Approximate values from a learned model for known or invented materials (not simulated directly).

## YF3(001) with a Ta(110) overlayer
ML-r2SCAN+rVV10 with HSE06 band edges results
electron barrier: 3.5 eV

## Si2N2O(010) with a Cr(110) overlayer
ML-r2SCAN+rVV10 with HSE06 band edges results
electron barrier: 3.8 eV

## tetragonal zirconia-type HfO2(001) with a Re(0001) overlayer
ML-r2SCAN+rVV10 with HSE06 band edges results
electron barrier: 2.0 eV

## CaZrO3(001) with a Re(0001) overlayer
ML-r2SCAN+rVV10 with HSE06 band edges results
electron barrier: 1.6 eV